Neural-network predictions for real and hypothetical materials:

compound, functional, remark, electron barrier height [eV]
amorphous Hf0.8Mg0.2O1.1N0.47 on InGaAs2, ML-r²SCAN with hybrid band edges, a learned potential made the glass; this method failed a lab check, 2.30
a-N0.9Si0.1O2.45/4H-SiC, ML-r²SCAN with hybrid band edges, a learned potential made the glass; this method failed a lab check, 2.20
amorphous Ti0.9Sn0.1O2 on monolayer MoSe2, ML-r²SCAN with hybrid band edges, a learned potential made the glass; this method failed a lab check, -0.02
a-Nb0.8La0.2O2.3/4H-SiC, ML-r²SCAN with hybrid band edges, a learned potential made the glass; this method failed a lab check, -0.15
amorphous Ta0.9Y0.1O2.4 on InGaAs2, ML-r²SCAN with hybrid band edges, a learned potential made the glass; this method failed a lab check, 2.10
a-TaO2.14N0.24/Si, ML-r²SCAN with hybrid band edges, a learned potential made the glass; this method failed a lab check, 0.48
amorphous La0.6Er0.4O1.5 on SiGe, ML-r²SCAN with hybrid band edges, a learned potential made the glass; this method failed a lab check; 4f levels left out, 2.13
a-Er0.6Al0.4O1.5/InAlAs2, ML-r²SCAN with hybrid band edges, a learned potential made the glass; this method failed a lab check; 4f levels left out, 1.87
amorphous Ho0.6Nb0.4O1.9 on monolayer WS2, ML-r²SCAN with hybrid band edges, a learned potential made the glass; this method failed a lab check; 4f levels left out, 1.59
a-Ti0.7P0.3O2.15/GaN, ML-r²SCAN with hybrid band edges, a learned potential made the glass; this method failed a lab check, 1.18
a-Al0.8Si0.2O0.97N0.42/Si, ML-r²SCAN with hybrid band edges, a learned potential made the glass; this method failed a lab check, 1.40
a-La0.6Ga0.4O0.91N0.39/InP, ML-r²SCAN with hybrid band edges, a learned potential made the glass; this method failed a lab check, 1.69
a-Al0.8Y0.2O1.5/Si, ML-r²SCAN with hybrid band edges, a learned potential made the glass; this method failed a lab check, 1.62
a-Hf0.8Ti0.2O2/Si, ML-r²SCAN with hybrid band edges, a learned potential made the glass; this method failed a lab check, 0.96
a-Nd0.7Am0.3O1.5/4H-SiC, ML-r²SCAN with hybrid band edges, a learned potential made the glass; this method failed a lab check; 4f levels left out, -0.06
a-Tm0.6Sc0.4O1.5/GaN, ML-r²SCAN with hybrid band edges, a learned potential made the glass; this method failed a lab check; 4f levels left out, 1.56
a-Ta0.9Al0.1O2.4/GaN, ML-r²SCAN with hybrid band edges, a learned potential made the glass; this method failed a lab check, 1.33
amorphous P0.9Hf0.1O1.55 on 4H-SiC, ML-r²SCAN with hybrid band edges, a learned potential made the glass; this method failed a lab check, 4.14
amorphous GeZrO4 on GaN, ML-r²SCAN with hybrid band edges, a learned potential made the glass; this method failed a lab check, 1.56
a-Si0.6Al0.4O1.8/single-layer MoS2, ML-r²SCAN with hybrid band edges, a learned potential made the glass; this method failed a lab check, 2.74
a-Ta0.8Si0.2O2.06N0.23/GaN, ML-r²SCAN with hybrid band edges, a learned potential made the glass; this method failed a lab check, 1.23
a-Sn0.8Si0.2O2/GaSb, ML-r²SCAN with hybrid band edges, a learned potential made the glass; this method failed a lab check, -0.48
a-Ca0.5Ta0.5O1.07N0.46/4H-SiC, ML-r²SCAN with hybrid band edges, a learned potential made the glass; this method failed a lab check, -0.08
a-B0.5Si0.5O0.39N0.91/single-layer WSe2, ML-r²SCAN with hybrid band edges, a learned potential made the glass; this method failed a lab check, 1.83